Output of a DFT surrogate for possibly hypothetical materials:

We ran ML-r2SCAN+rVV10 on Sr5Ga2As6 (space group Pbam) and found that its mean lattice thermal conductivity with one isotope of each element at 300 K by the Boltzmann equation in r2SCAN is 2.64 W/(m K).

When the La$_{10}$Si$_{8}$O$_{3}$(10-10)/ZnSnSb$_{2}$(100) interface is calculated with ML-r2SCAN+rVV10 with HSE06 band edges (remark: this method failed a lab check), the electron barrier is 0.25 eV.

When the InGaAs (In fraction 0.9375)–Al$_{0.1875}$Ga$_{0.8125}$As$_{0.5625}$Sb$_{0.4375}$ heterointerface on a (110) InP substrate is calculated with ML-HSE06 with spin–orbit coupling (remark: this method failed a lab check), the electron barrier from the first layer into the second is 0.64 eV.

We ran ML-r2SCAN on Al$_{5}$InSr$_{5}$ (space group P-6m2) and found that its predicted band gap is 0.00 eV.